# Surrogate-model predictions

According to ML-r2SCAN and r2SCAN+rVV10, SrCaMgSbP (space group #1) has an optical dielectric constant of 8.0.